formula	functional	remark	electron barrier [eV]
Fm-3m NdSb(100) on Fm-3m MgS(100)	ML-r2SCAN+rVV10 with HSE06 band edges	this method failed a lab check; 4f levels left out	1.57
Pm-3n V3Sn(111) on R-3m Bi2GeTe4(0001)	ML-r2SCAN+rVV10 with HSE06 band edges	this method failed a lab check	-0.19
WC(10-10)/La₂Si₂O₇(001)	ML-r2SCAN+rVV10 with HSE06 band edges	this method failed a lab check	3.84
P63/mmc Mg(10-10) on Pnma SrZrO3(010)	ML-r2SCAN+rVV10 with HSE06 band edges	this method failed a lab check	0.73
α-W(110)/NdSF(001)	ML-r2SCAN+rVV10 with HSE06 band edges	this method failed a lab check; 4f levels left out	-0.20
Pm-3m ScPt(110) on I-42d CuGaTe2(103), fit 3	ML-r2SCAN+rVV10 with HSE06 band edges	this method failed a lab check	0.70
CuSe₂(001)/Ga₂Se₃(010)	ML-r2SCAN+rVV10 with HSE06 band edges	this method failed a lab check	1.34
YPd₃(111)/SnO(001)	ML-r2SCAN+rVV10 with HSE06 band edges	this method failed a lab check	-0.20
FePt(101)/SrMg₂As₂(10-11)	ML-r2SCAN+rVV10 with HSE06 band edges	this method failed a lab check	0.69
TiSb₂(101)/KF(100)	ML-r2SCAN+rVV10 with HSE06 band edges	this method failed a lab check	2.27
TiN(100)/Cu₂ZnSiS₄(110)	ML-r2SCAN+rVV10 with HSE06 band edges	this method failed a lab check	0.84
LaCuO₃(01-12)/La₂SiO₅(10-1)	ML-r2SCAN+rVV10 with HSE06 band edges	this method failed a lab check	4.22
YGe(010)/TiO₂(100) [P4₂/mnm]	ML-r2SCAN+rVV10 with HSE06 band edges	this method failed a lab check	0.49
Fm-3m Cu(111) on C2/c LuNbO4(110), fit 3	ML-r2SCAN+rVV10 with HSE06 band edges	this method failed a lab check	2.04
α-W(111)/Bi₂Se₃(0001)	ML-r2SCAN+rVV10 with HSE06 band edges	this method failed a lab check	-0.62
Al(110)/SrBi₂O₄(100)	ML-r2SCAN+rVV10 with HSE06 band edges	this method failed a lab check	0.53